Neither calculated nor measured, every value below is a machine-learned model's estimate of what the named method would find. Some random noise has been added.

For the association energy (neutral pair from neutral constituents, isolated defects minus complex) for the complex formed by Sn replacing Si and an interstitial B atom in zinc-blende Si0.5Ge0.5 (chemically ordered alloy), the surrogate HSE06 value is about 0.0 eV.
Q: What is the surrogate HSE06 neutral-interstitial binding energy for a single Nb interstitial trapped by a vacancy decorated with three C on adjacent substitutional sites in Si (silicon)? A: 4.4 eV.
In the surrogate r2SCAN description of the Te-on-Si substitution at the interface between Hf4CuSi4 and Si(100) (remark: an idealized interface), the energy of segregation (dopant at the optimal interface site minus dopant in the semiconductor) is -1.9 eV.
Here the bulk-to-interface transfer energy (dopant energy at the best interface site minus that in the semiconductor) for one Si atom in place of a host Ge atom in the interfacial region of Nb3Ge/Ge(111) (remark: an idealized interface) is given by surrogate r2SCAN as -0.3 eV.
For one Cr atom adsorbed on the sheet and one Ru atom adsorbed on the sheet in adjacent positions in the 1L-WS2 lattice, surrogate HSE06 gives the neutral-pair binding energy as 2.6 eV.
Property: pair binding energy (positive = bound) for neutral pair from neutral constituents; system: substitutional F paired with substitutional Ag (FSi–AgSi) in diamond cubic Si; surrogate HSE06 value: about 2.7 eV.
Within the surrogate r2SCAN approximation, the bulk-to-interface segregation energy for the Sn-on-Si substitution at the Si(100) face beneath a layer of Ti5Sn3 (remark: an idealized interface) takes the value -0.5 eV.
The value we adopt for the surrogate r2SCAN relaxed separation work of Cu3Au(111) deposited over C at an areal density of 10.3 nm^-2 on ZrO2(101) (tetragonal zirconia type) (remark: not checked against measurements) is 0.1 J/m².
System: P occupying one Ge site at the interface that Ge(110) forms with Pt (fcc) (remark: an idealized interface); functional: surrogate r2SCAN; interface segregation energy: -1.5 eV.
For H occupying one S site and a single Ta adatom on neighbouring sites in 1L-MoS2 (remark: all defects neutral), the pair binding energy expected from surrogate HSE06 is 1.6 eV.
Turning to Hf incorporated on the Ge sublattice neighboring Au incorporated on the Ge sublattice (Hf_Ge–Au_Ge) in zincblende Si0.5Ge0.5 (an ordered alloy), the surrogate HSE06 binding energy of the complex (neutral defects, energy cost of separating the pair) amounts to about 0.3 eV.
Applied to the (Zn_i–Ti_i) defect complex in BN (F-43m), surrogate HSE06 gives the binding energy of the complex (isolated defects minus complex) for neutral pair from neutral constituents as about 2.19 eV.
